| Formula | Symmetry | Functional | Bulk elastic modulus [GPa] |
|---|---|---|---|
| Tl2Pb(SO4)2·6H2O | P21/c | ML-r2SCAN+U | 28.1 |